A neutral missing Se atom in PtAuSe4 (P2/m) (Se-rich) was studied in ML-r²SCAN, where its E_form equals 1.25 eV.
Within an ML model of the study of adsorption in HSE06 (starting from r2SCAN's structures), the (201) surface of ScNbSb (Pnma) is found to have an E_ads(H) from HSE06 of -1.33 eV.
Within ML-r2SCAN+rVV10, the Fe(110)–single-layer MoTe2 interface is found to have an unrelaxed W_sep of 1.43 J/m².
Within ML-r2SCAN+U, the (100) facet of orthoferrite TbFeO3 (remark: 4f levels left out) is found to have an E_vac − E_VBM of 5.88 eV.
non-crystalline S-As (19 at.% As, balance S) was studied in an ML model of a learned potential, where its density equals 2.43 g cm⁻³.
Within ML-r²SCAN, ordered Sr0.5Ca0.5ZnSn (P-3m1) is found to have a heat of formation of -0.59 eV/atom.
Interstitial Cu (Cu(i)) diffusion in NiCu3 (Pm-3m) (path: the easiest) was studied in ML-r2SCAN on a learned potential's paths, where its migration barrier equals 0.16 eV.
Within ML-r2SCAN+U, Mg2IrTa2O8 (C2/c) is found to have an average electron effective mass of 6.0 m0.
Within ML-r²SCAN, Hf3Sc8Ti6C3N13 (R-3m) is found to have a shear modulus μ of 180 GPa.
Within ML-r2SCAN+rVV10 with HSE06 band edges, Al at the Ga position in ordered GaSb0.75As0.25 (I-42m) (in the growth that favours it most) (remark: further charges may be stable) is found to have a midgap formation energy of 0.05 eV.
Within ML-r2SCAN+rVV10, non-crystalline Sc-Si-O (cation ratio Sc:Si = 77:23) (remark: a learned potential made the glass) is found to have an energy of formation ΔE_f of -3.58 eV/atom.
HfP (Fm-3m) was studied in ML-PBEsol + spin-orbit coupling, where its intrinsic resistivity at 300 K equals 16.8 μΩ cm.
Ti2ReLi (P4/mmm) was studied in ML-r²SCAN, where its bulk elastic modulus equals 103 GPa.
Within ML-HSE, the (001) surface of Ba5Cu2O9(O2) (C2/c) (from the bulk band edges) is found to have an E_vac − E_VBM of 4.43 eV.
Zn2CoNi6S12 (Fmm2) was studied in ML-r2SCAN+rVV10, where its heat of formation equals -0.47 eV/atom.
Within ML-r2SCAN+rVV10, amorphous Ag5S47Ge48 (remark: a learned potential made the glass) is found to have an elastic modulus of 36.3 GPa.
non-crystalline Zr23Al14.4Sc3.7O30N28.8 was studied in ML-r2SCAN+rVV10 (remark: a learned potential made the glass), where its energy of formation ΔE_f equals -2.51 eV/atom.
Rb4Cr3Cu3Pb3S11 (Pnma) was studied in ML-r2SCAN+rVV10 (remark: without LO-TO splitting), where its highest-frequency Γ mode without LO–TO splitting equals 406 cm⁻¹.
Within ML-r²SCAN, AgHf on amorphous SiO2 (remark: a learned potential made the glass; this method failed a lab check) is found to have an effective work function (EWF) of 3.84 eV.
Within ML-r²SCAN, Mg28HgCd2ZnO32 (I4/mmm) is found to have a heat of formation of -2.69 eV/atom.
Within ML-RPBE, the (10-14) facet of Hf5MnC6 (P-3m1) is found to have a DFT-RPBE adsorption energy E_ads of H of -0.63 eV.
Within ML-HSE, the (112) surface of Ba3Ca3As4P2O21 (Imma) (from the bulk band edges) is found to have an E_vac − E_VBM of 6.93 eV.
Within ML-HSE, YHoMoO5 (P1) is found to have a high-frequency dielectric constant of 4.81.
Within ML-r2SCAN+rVV10 with HSE06 band edges, P2/c InNbO4(110) on C2/m Al2O3(100) is found to have a VBM of InNbO4 relative to Al2O3 of -0.38 eV.